crystal; symmetry; functional; predicted band-gap energy [eV]
CsTaP₃Se₆Te₂; No. 187; ML-r2SCAN+rVV10; 0.07
Cd₇Sn₈HgTe₁₆; No. 74; ML-r2SCAN+rVV10; 0.00
Ba6LaY(BO3)6; R-3; ML-r2SCAN meta-GGA; 5.10
Zn₆MnAs₄Br₆; No. 205; ML-r2SCAN+rVV10; 1.86